Estimates, from a fitted model

Columns: ML-estimated lattice constant c [Angstrom]; ML-estimated Debye temperature θ_D [K]; ML-estimated volume modulus [GPa]
Be₂AuO₃F (R-3c, rhombohedral): 10.0 371 78
TbGe₂Pd₂ (I4/mmm, tetragonal): 10.0 277 120
RbSc₇Ge₈ (P6₃mc, hexagonal): 6.5 364 78
CuPbS2 (P-6m2): 13.0 193 55
Cs₃Hf₂Cl₉ (P6₃/mmc, hexagonal): 12.3 147 15
Y3AlCdS7 (P63): 6.4 306 69
Ce₃Ni₇Al₂ (P6₃/mmc, hexagonal): 10.7 274 110
CaNb₄Cd₂ (I4/mmm, tetragonal): 8.3 281 110
MnO2P2Sr2Zn2 (I4/mmm): 23.4 289 71
BaPt₂Si₂ (I4/mmm, tetragonal): 10.5 254 80
PrSnAsO (P4/nmm, tetragonal): 10.8 234 66
Ce₃TiBi₅ (P6₃/mcm, hexagonal): 6.1 162 61
NaMnRuF₆ (P4₂nm, tetragonal): 7.6 328 52
BaZnGe₂O₆ (R-3, rhombohedral): 12.2 374 80
K4CaCd3F12 (R-3m): 18.0 316 53
NdSi₀.₆B₁.₄Pd₂ (I4/mmm, tetragonal): 8.8 283 140